Surrogate-model predictions

Compound, Space group, Case, Functional, Remark, Result
HfO2, P21/c, "Cd_i carrying total charge 0, monoclinic", surrogate HSE06, -, long-range migration barrier 2.2 eV
TiN, Fm-3m, "Hf_Ti bound to a nearest-neighbour Ti vacancy, rock-salt", surrogate r2SCAN, -, migration barrier 4.51 eV
wurtzite AlN, -, O at a site normally held by N as a nearest neighbour of the Mo-on-Al substitution, surrogate HSE06, shallow levels aren't counted, 0/-1 ionization level above the VBM 4.75 eV
bulk 2H-WSe2, -, S replacing a Se atom beside Cu in place of one W atom, ML-estimated HSE06, -, binding energy associated with Cu_W(0) + S_Se(0) → Cu_W–S_Se(0) 0.24 eV
zinc-blende GaP, -, Sb occupying one Ga site as a nearest neighbour of an empty P lattice site, surrogate HSE06, -, binding energy of the pair in charge state -1 2.02 eV
zinc-blende GaAs, F-43m, Ca on Ga's site next to Zr on Ga's site, ML-HSE06, -, Fermi-level-dependent binding energy at the conduction band's bottom 0.3 eV
wurtzite GaN, P63mc, Li_Ga-Na_i complex, surrogate HSE06, shallow levels aren't counted, thermodynamic charge transition level (0/-1) from the valence band 0.59 eV
Ga2O3, C2/m, "N(i)^-1, β-phase", estimated r2SCAN, -, energy barrier for diffusion (excluding formation) 1.16 eV
zinc-blende InP, -, substitutional F on the P site paired with Ge occupying one In site at nearest-neighbour distance, ML-predicted HSE06, -, binding energy at E_F = mid-gap 0.15 eV
α-quartz GeO2, -, C on the O sublattice with the Cr_i defect as its nearest neighbour, estimated HSE06, -, neutral binding energy 3.14 eV
θ-Al2O3, -, C on O's site next to Mg on Al's site, ML-HSE06, shallow levels aren't counted, transition level below conduction band (+2/+1) 4.2 eV
"Hf0.5Zr0.5O2 in hafnia's polar orthorhombic form, with Hf and Zr in alternate (001) planes", -, one Li atom in place of a host Zr atom next to the H interstitial, surrogate HSE06, -, "binding energy, neutral complex from neutral partners 5.15 eV"
ZnSe, F-43m, "interstitial Pd atoms in charge state 0, zinc-blende", ML-estimated r2SCAN, -, rate-limiting migration barrier 0.47 eV
tetragonal ZrO2, -, B_Zr–V_Zr complex with charge -5, ML-predicted r2SCAN, -, migration energy 2.17 eV
germanium, -, interstitial Fe beside a Bi_Ge substitution, estimated HSE06, -, binding energy (positive if they attract) (Fermi level at the conduction band's bottom) 0.05 eV
"zircon, ZrSiO4", -, single Li interstitial immediately neighbouring Ta substituting for Si, ML-predicted HSE06, -, neutral complex dissociation energy 1.65 eV
SiO2, P3221, "Ga_i^+1, α-quartz", estimated HSE06, -, migration enthalpy 0.31 eV
"In0.5Ga0.5As, with In and Ga in alternate (001) planes (the real alloy is mostly random)", -, Te atom occupying an As site beside substitutional Hf on the In sublattice, ML-estimated HSE06, -, binding energy (positive if they attract) (between neutral defects) -0.36 eV
rutile TiO2, P42/mnm, Hf on Ti's site next to Re on Ti's site, estimated HSE06, shallow levels aren't counted, thermodynamic charge transition level (+2/+1) from the valence band 2.47 eV
hexagonal La2O3, P-3m1, substitutional P on the La site directly beside one Cd atom in place of a host La atom, ML-estimated HSE06, -, binding energy in the neutral charge state 2.9 eV
cuprite Cu2O, -, interstitial Fe directly beside a single Na atom replacing Cu, ML-estimated HSE06, -, binding energy (Fermi level at mid-gap) 0.21 eV
TiSi2, Fddd, "Ag on the Si site paired with a Si vacancy, C54", ML-r2SCAN, -, energy barrier for diffusion (excluding formation) 1.62 eV
HfSiO4, -, "Co(i) in the +3 charge state, zircon-type", ML-predicted r2SCAN, -, migration barrier 1.1 eV
4H-SiC, P63mc, B on C's site next to Hf on C's site, surrogate HSE06, -, Fermi-level-dependent binding energy at mid-gap 0.67 eV
fluorite CeO2, -, interstitial Cu next to interstitial N, ML-predicted HSE06, shallow levels aren't counted, transition level below conduction band (+3/+2) 1.93 eV
bixbyite Y2O3, -, nearest-neighbour configuration of a single Zn atom replacing Y and a single Hf atom replacing Y, surrogate HSE06, shallow levels aren't counted, "+1/0 level, VBM-referenced 0.84 eV"
zinc-blende GaSb, -, Ca_Ga-Ca_Ga pair, ML-estimated HSE06, -, binding energy of the complex formed via Ca_Ga(-1) + Ca_Ga(-1) + h⁺ → Ca_Ga–Ca_Ga(-1) -0.1 eV
cubic Sc2O3, -, Sc monovacancy immediately neighbouring Nb substituting for Sc, ML-HSE06, -, energy gain upon Nb_Sc(+2) + v_Sc(0) → Nb_Sc–v_Sc(+2) 0.62 eV
InGaZnO4, P2/m, "N_O-Y_Ga pair, an ordered alloy", estimated HSE06, -, neutral-state association energy -0.25 eV
molybdenite (molybdenum disulfide), "P6₃/mmc, #194", pair made of a Te-on-S substitution and vanadium in an interstitial position, ML-estimated HSE06, -, binding energy of the complex for Te(S)⁰ + vanadiumᵢ⁺ -> (Te(S)-vanadiumᵢ)⁺ (positive = bound) 0.08 eV
"SiGe, ordered as zinc blende (the real alloy is random)", -, As on Si's site next to interstitial K, ML-estimated HSE06, -, Fermi-level-dependent binding energy at the valence band's top -0.3 eV